Output of a DFT surrogate (not calculations).

ML-r²SCAN gives triclinic NiMn4Zn2Ge [P1, triclinic] a shear modulus of 46.1 GPa.

ML-r²SCAN predicts that the orthorhombic Bi5Al2O2(001) surface [Imma, orthorhombic] has a surface energy of 0.14 J/m².

ML-r²SCAN predicts that the (114) surface of CoCu8 [I4/mmm] has a work function of 4.76 eV.

ML-HSE predicts that triclinic C11H12AgIN2 [P-1, triclinic] has a predicted band gap of 3.48 eV.

ML-r2SCAN+rVV10 with HSE06 band edges gives cubic ZnS (100) with a tetragonal CdSiAs2 (110) overlayer, fit 2 a valence offset (film less substrate) of 1.29 eV.

ML-r²SCAN gives trigonal CdGa2S4 (cadmium gallium sulfide) [P-3m1, trigonal] a bulk modulus of 32.8 GPa.

ML-r²SCAN gives a neutral N vacancy defect (v_N) in trigonal Re7Ge9S2N26 [P3m1, trigonal] (μ_N at the N-rich limit) a formation energy of 0.38 eV.

ML-r2SCAN with HSE06 band edges predicts that Mn substituting for Ta (Mn_Ta) in monoclinic AlTa3N6 [P2_1/c, monoclinic] (remark: further charges may be stable) has a transition level above valence band (0/-1) of 0.54 eV.

ML-r²SCAN predicts that tetragonal Al4Ga4Co3Ni2Pt3 [P-42m, tetragonal] has a shear modulus of 65 GPa.

ML-r²SCAN predicts that a neutral C vacancy defect (v_C) in rhombohedral ZnCN2 (zinc carbodiimide) [R-3m, rhombohedral] (μ_C at the C-rich limit) has a formation energy of 2.75 eV.

ML-r²SCAN gives orthorhombic Y5AlCu3Ni [Pnma, orthorhombic] a shear modulus of 28.4 GPa.

ML-r2SCAN+rVV10 predicts that Pb (001) on top of rhombohedral trifluoride-type AlF3 (11−20) (remark: this method failed a lab check) has a work of separation of 0.20 J/m².